# ML estimates for possibly hypothetical materials (not first-principles results)

ML-DFT (r2SCAN) run on monoclinic scandium rhodium silicide (Sc2RhSi2) (C2/m) finished: reflectance (650 nm) = 47.7 %
ML-DFT (r2SCAN) run on Mg4Zr2Sc2TiGe3Au6 (Cm) finished: reflectance (650 nm) = 51.2 %
ML-DFT (r2SCAN) run on triclinic intermetallic HfTaAlFe (P-1) finished: reflectance (650 nm) = 54.8 %
ML-DFT (r2SCAN) run on Mg2IrAu (I4/mmm) finished: reflectance (650 nm) = 65.4 %